Estimates, from a fitted model

ML-estimated coefficient of thermal expansion [×10⁻⁶ K⁻¹]
Si0.17Ge0.83 | 5.7
SP13 | 13
aluminum nickel platinum bromide Al1.044Ni0.904Pt0.0336Br0.0144 | 13
Zn1.01Se0.85C0.15 (P4/nmm) | 11
Ti6Cu3SiO17 | 7.1
OBe13 | 10
Be3N1.8O0.2 | 8
intermetallic Pt0.9Ir0.1 | 9
Zr5Ge2.94P0.06Ru0.5 | 10
Sr2Cu(AsO4)2 | 10
intermetallic In0.9Mg0.1 | 29
beryllium chromium oxide BeCrO4 | 16
Na2NiLi4(SO5)2 | 20
scandium tin oxide Sc4Sn3O12 | 8
CaGeBr6 | 27
Re2FeB2Rh5 | 9
potassium hafnium sulfide K0.02Hf0.98S3 | 11
intermetallic HfGaPd2 | 14
intermetallic Sn4V3 (C2/m, monoclinic) | 13
KYb(SO4)2 | 15
KMn(BrO2)3 | 31
Sr4GdB3O10 | 9
Si2Ru | 7.2
OMoN | 6.7